Compound & Symmetry & System & Functional & Remark & Result \\
\hline
RbBe2AsH2 & Cmcm, orthorhombic & substitutional Al impurity at the As site & ML-r2SCAN with HSE06 band edges & further charges may be stable & E(0/−1) - E_VBM 2.0 eV \\
sodium sulfide (111) [Fm-3m] grown on copper aluminum diselenide (101) [I-42d], fit 2 & - & - & ML-r2SCAN+rVV10 with HSE06 band edges & - & Ev(Na2S) - Ev(CuAlSe2) -0.4 eV \\
CaCO & C2/m, monoclinic & - & ML-r2SCAN meta-GGA & - & total (electronic + ionic) dielectric constant 9 \\
InAs0.25P0.75/Al0.375Ga0.625Sb on InP(110) & - & - & ML-HSE06 + spin-orbit coupling & this method failed a lab check & Ev(InAs0.25P0.75) - Ev(Al0.375Ga0.625Sb) -1.0 eV \\
film of tin(100) on calcium fluoride (110) & - & - & ML-r2SCAN+rVV10 with HSE06 band edges & - & n-SBH 4.4 eV \\
Ti3Tl6Os3Pt2 & P4/nmm, tetragonal & (102) slab & ML-r2SCAN meta-GGA & - & surface formation energy 0.8 J m⁻² \\
ZrOsIn4 & P2/m, monoclinic & (101) slab & ML-r2SCAN+rVV10 & - & vacuum work function 4.2 eV \\
double perovskite Sr2DyTaO6 & - & vacant Ta site & ML-r2SCAN+rVV10 with HSE06 band edges & further charges may be stable; 4f levels left out & E(+1/0) - E_VBM 1.5 eV \\
1L-SnO/cobalt disilicide (111) & - & - & ML-r2SCAN+rVV10 & - & rigid work of separation 1.2 J m⁻² \\
Sc2MoN3 & Immm, orthorhombic & - & ML-r2SCAN, quasi-harmonic to first order & - & average linear CTE at 300 K (r2SCAN) 7 ppm/K \\
junction between In0.1875Al0.125Ga0.6875As and InAs0.8125Sb0.1875, pseudomorphic on GaAs(001) & - & - & ML-HSE06 + spin-orbit coupling & this method failed a lab check & Ev(In0.1875Al0.125Ga0.6875As) - Ev(InAs0.8125Sb0.1875) -0.6 eV \\
GaBr2F & Pnna, orthorhombic & - & ML-r2SCAN+rVV10 & - & compression modulus 13 GPa \\
Pt2GaAs & P4/mbm, tetragonal & - & ML-r2SCAN meta-GGA & - & compression modulus 153 GPa \\
BaPt2Zn2 & I4/mmm, tetragonal & (110) slab & ML-r2SCAN+rVV10 & - & surface formation energy 1.1 J m⁻² \\
TaNi15Sb4 & P4/mmm & (101) surface & ML-RPBE & - & RPBE ΔE_ads(*Cl) -1.6 eV \\
Zr2Ga & I4/mcm, tetragonal & Ga_Zr–Zr_Ga double antisite, charge: 0 & ML-r2SCAN meta-GGA & - & site-exchange energy for two neighboring atoms 2.5 eV \\